None of the values below was calculated or measured; each is a machine-learned estimate of what the named method would yield. Some random noise has been added.

System: the Mg-on-Si substitution at the interface between Yb (fcc) and Si(110) (remark: an idealized interface); functional: surrogate r2SCAN; dopant segregation energy (best interface site relative to the semiconductor interior, negative if the interface is preferred): -3.0 eV.
For a system consisting of Ti at an interstitial site held at the In4V complex in diamond-cubic Ge (Fd-3m) (remark: all defects neutral), the surrogate HSE06 interstitial-to-cluster binding energy is 1.9 eV.
If you need the relaxed interfacial work of separation for the Zn(0001)/SrMoO4(001) (scheelite structure) boundary decorated with 3.4e14 atoms/cm² of C (remark: not checked against measurements), surrogate r2SCAN gives about 0.2 J m⁻².
Estimated binding energy (positive if they attract) (between neutral defects) for the fluorine–copper complex (F_As–Cu_i) in aluminum arsenide (surrogate HSE06): 1.3 eV.
If you need the binding energy (positive means attraction) for neutral defects for a Ta(N)-Na(i) pair in Si2N2O (#36), surrogate HSE06 gives 0.4 eV.
For an interface between Hf and Si(100) containing an interstitial Pt atom (remark: an idealized interface), we find the surrogate r2SCAN segregation energy to be -3.9 eV.
As for the Mo(Ti)-B(i) associate in rutile TiO2, the pair binding energy for neutral defects (> 0 is attractive) with surrogate HSE06 comes out at 1.6 eV.
The entry for Sc5Si3 on SiGe(100) with one Se atom in place of a host Si atom at the interface (remark: an idealized interface) records the surrogate r2SCAN bulk-to-interface segregation energy as -3.23 eV.
The surrogate r2SCAN value of the best-site segregation energy (interface minus semiconductor interior) for the Al interstitial located at the Si(111)/Mo boundary (remark: an idealized interface) is -2.2 eV.
In this work, the interfacial work of separation for an overlayer of In(101) on TiSi(001) (FeB structure) with 6.8e14 atoms/cm² of H at the buried interface (remark: not checked against measurements) at the surrogate r2SCAN level is 1.09 J m⁻².
Turning to an overlayer of Ni(111) on Hf-ended SrHfO3(010) (orthorhombic perovskite structure) with 3.0e14 atoms/cm² of Zr at the buried interface (remark: not checked against measurements), the surrogate r2SCAN work of separation (relaxed, with the impurity staying on whichever surface gives the lower energy) amounts to 2.2 J m⁻².
Here the relaxed interfacial work of separation for an overlayer of Al(111) on HfC(110) (rock salt structure) with 5.5 atoms/nm² of P at the buried interface (remark: this method has passed no lab check, and failed one on pairs that react) is given by surrogate r²SCAN+rVV10 as 2.0 J m⁻².
The complex binding energy (sum of the two neutral formation energies minus that of the neutral pair) that surrogate HSE06 assigns to the first-neighbour pair formed by Na at a site normally held by Mo and an added Au atom on top of the layer in MoS2 monolayer is 1.45 eV.
System: the Pt-Fe pair (Pt_{Ge}–Feᵢ) in zinc blende SiGe (alloy in an ordered configuration); functional: surrogate HSE06; binding energy (positive if they attract) (between neutral defects): 1.7 eV.
The relaxed film-substrate work of separation that surrogate r²SCAN+rVV10 assigns to the Cd(0001)/Al2O3(100) (β-gallia structure) interface after the addition of 1.0e15 B atoms per square centimetre (remark: this method failed a lab check: a work of adhesion's change between two substrates) is about 0.4 J m⁻².
Evaluating the binding energy (positive if they attract) (between neutral defects) for the Na–Ag complex (Na$_{i}$–Ag$_{Ge}$) in diamond-cubic Ge with surrogate HSE06 gives 1.4 eV.
